1. C$_{7}$F$_{6}$N$_{2}$ (space group No. 4): ML-r2SCAN+rVV10 speed of sound (longitudinal) 3.1 km/s